Machine-learning estimates, not calculations

* Rb<sub>2</sub>Te(111)/Si(110) stack: ML-predicted r2SCAN+rVV10 work per unit area to separate the interface into two free surfaces 0.57 J/m^2
* ScAl<sub>3</sub>(111)/Cu<sub>3</sub>Al(001) stack: ML-predicted r2SCAN+rVV10 work per unit area to separate the interface into two free surfaces 2.81 J/m^2
* P4/mbm Nb3Si2(100) on Fddd TiGe2(111): ML-predicted r2SCAN+rVV10 work per unit area to separate the interface into two free surfaces 3.3 J/m^2
* Pa-3 PdAs2(110) on P42/mnm GeO2(100): ML-predicted r2SCAN+rVV10 (remark: this method failed a lab check: work of separation) work per unit area to separate the interface into two free surfaces 0.55 J/m^2
* Pm-3m Ca3SnO(110) on P-3m1 Nd2O2Se(01-11): ML-predicted r2SCAN+rVV10 work per unit area to separate the interface into two free surfaces 0.77 J/m^2
* K<sub>2</sub>MgH<sub>4</sub>(001)/BaSe(100) stack: ML-predicted r2SCAN+rVV10 work per unit area to separate the interface into two free surfaces 0.28 J/m^2
* Rh(110)/Pd<sub>4</sub>Se(100) stack: ML-predicted r2SCAN+rVV10 work per unit area to separate the interface into two free surfaces 3.85 J/m^2
* RbTbSe<sub>2</sub>(10-14)/Cu<sub>2</sub>O(110) stack: ML-predicted r2SCAN+rVV10 work per unit area to separate the interface into two free surfaces 1.15 J/m^2
* δ-NbN(100)/BaCO<sub>3</sub>(001) stack: ML-predicted r2SCAN+rVV10 (remark: this method failed a lab check: work of separation) work per unit area to separate the interface into two free surfaces 0.8 J/m^2
* Fm-3m TiN(100) on Ccce AuSn4(010): ML-predicted r2SCAN+rVV10 work per unit area to separate the interface into two free surfaces 0.88 J/m^2
* FeCo(110)/AgInTe<sub>2</sub>(110) stack: ML-predicted r2SCAN+rVV10 (remark: this method failed a lab check: work of separation) work per unit area to separate the interface into two free surfaces 1.61 J/m^2
* FeAl<sub>3</sub>Si<sub>2</sub>(100)/Ba<sub>2</sub>PdF<sub>6</sub>(100) stack: ML-predicted r2SCAN+rVV10 (remark: this method failed a lab check: work of separation) work per unit area to separate the interface into two free surfaces 1.42 J/m^2